Estimates, from a fitted model

Columns: ML-estimated mean atomic volume [Å³]; ML-estimated point of fusion [kelvins]; ML-estimated heat of formation [eV/atom]; ML-estimated Debye temperature [kelvin]
Sr5Ta1.6Nb2.4O15 is 13.39 2000 -3.27 415
ErPdSi is 17.99 1900 -1.04 294
K3P7 is 27.8 780 -0.43 222
BaCu6 is 16.59 1100 -0.02 246
orthorhombic HO3C (Pbca) is 10.60 280 -1.03 302
Na4HgAs2 is 27.8 930 -0.46 205
In3SnH10I3O is 20.2 410 -0.24 145
CaFe2Sb2H8O12 is 9.25 960 -1.50 472
Cs11LiMn4S16 (I-42m) is 32.9 990 -1.17 153
CuF3Zr2OCl is 15.33 1200 -2.85 303
Ca3GeO5 is 14.00 2100 -2.97 492
GdCoMo2O8 is 13.75 1400 -2.32 348
Ba8Mn4Cd3Sb10 is 33.4 1300 -0.85 188
Re1.9Ru0.1Sb4O13 is 15.32 940 -1.52 257
VInF4 is 15.14 840 -2.72 243
Cs4Os4Ge19 is 23.6 1100 -0.17 208